Estimates for ideal, clean interfaces

crystal & functional & remark & W_sep [J/m2] \\
\hline
A15 W (100) grown on Ta2GaC (0001) & ML-estimated r2SCAN+rVV10 & - & 5.8 \\
Mo (100) grown on LaTe (100) & ML-estimated r2SCAN+rVV10 & - & 2.5 \\
Ta (110) grown on hexagonal Si3N4 (11-20) & ML-estimated r2SCAN+rVV10 & this method failed a lab check: work of separation & 3.5 \\
ScGe (001) grown on VTc (110) & ML-estimated r2SCAN+rVV10 & - & 3.4 \\
FePt (100) grown on Ta2B (211) & ML-estimated r2SCAN+rVV10 & - & 5 \\
Ni (111) bonded to GaPO4 (01−12) & ML-estimated r2SCAN+rVV10 & this method failed a lab check: a work of adhesion's change between two substrates & 1.2 \\
MgCu2 (111) grown on Bi (0001) & ML-estimated r2SCAN+rVV10 & - & 1.1 \\
Hf (0001) grown on Ti3Se4 (10-10) & ML-estimated r2SCAN+rVV10 & - & 2.3 \\
Cr5B3 (001) grown on CoSn (10-10) & ML-estimated r2SCAN+rVV10 & - & 4.2 \\
YCo5 (10-10) grown on Hf2Te (001) & ML-estimated r2SCAN+rVV10 & - & 2.6 \\
TaO2 (101) grown on MgNb2O6 (100) & ML-estimated r2SCAN+rVV10 & this method failed a lab check: work of separation & 1.6 \\
AlPO4 (0001) grown on SeO2 (100) & ML-estimated r2SCAN+rVV10 & - & 0.9 \\
P-31c Ti6O(10-10) on R-3m PtTe(0001) & ML-estimated r2SCAN+rVV10 & - & 2.6 \\
F-43m BN(110) on P3121 GeO2(10-11) & ML-estimated r2SCAN+rVV10 & - & 1.6 \\
Fd-3m NdMg2(111) on Fd-3m LuRh2(111) & ML-estimated r2SCAN+rVV10 & - & 3.5 \\
MgCl2 (0001) grown on Rb2SnCl6 (111) & ML-estimated r2SCAN+rVV10 & - & 0.2 \\